## orthorhombic RhTi3Eu4F27 (Aea2, #41), (100) face
ML-r2SCAN+rVV10 results
IP: 8.36 eV

## tetragonal SnAg2BaS4 (P-42m, #111), (001) face
ML-DFT (r2SCAN) results
IP: 5.36 eV